# Output of a DFT surrogate for known or invented materials

Within ML-G0W0 with spin-orbit coupling, LiBi2VO6 (space group Cc) is found to have a predicted energy gap of 4.12 eV. amorphous Sb34Te25As24Se17 was studied in ML-r2SCAN+D3 (remark: a learned potential made the glass), where its formation energy equals 0.01 eV per atom. Within ML-r2SCAN with HSE06 band edges, substitutional Pr on the Zn site in ZnSb2O6 (space group #136) (remark: further charges may be stable; 4f levels left out) is found to have a charge-state transition level (1+/0) referenced to the VBM of 2.75 eV. Within ML-HSE06+SOC, the In0.6875Al0.3125As0.625P0.375/InP0.6875Sb0.3125 heterojunction, pseudomorphic on GaAs(001) (remark: this method failed a lab check) is found to have a conduction band discontinuity ΔE_c (positive if higher in the second layer) of -0.28 eV. The (110) surface of CoB2 (space group Pmmn) was studied in an ML model of the study of adsorption in HSE06+D4 (starting from r2SCAN's structures), where its H* adsorption energy ΔE_ads (hybrid DFT, HSE06+D4) equals -0.77 eV. CsGaPH (space group #156) was studied in ML-r2SCAN, where its CBM effective mass equals 0.201 m_0. the Sr0.5Pb0.5SnO3/LaAl0.5Sc0.5O3 heterojunction, pseudomorphic on LSAT(001) was studied in an ML model of a dielectric-dependent hybrid+SOC (remark: this method failed a lab check), where its conduction band discontinuity ΔE_c (positive if higher in the second layer) equals 2.29 eV. SnGe2O6 (100) (space group #15) was studied in ML-r2SCAN, where its IP equals 8.30 eV.